Rough figures, taken from calculations and perturbed at random

[approximate HSE06 hybrid DFT] monoclinic ZrO2 [P21/c], Ca on Zr's site next to Ga on Zr's site (remark: the host may rearrange around Ca_Zr–Ga_Zr(+1); a lower state of Ca_Zr–Ga_Zr(+1) may be missing; the host may rearrange around Ca_Zr(0); the host may rearrange around Ga_Zr(+1)): pairing energy (Ca_Zr^{×} + Ga_Zr^{•} ⇌ (Ca_Zr–Ga_Zr)^{•}, isolated defects minus complex) = 1.36 eV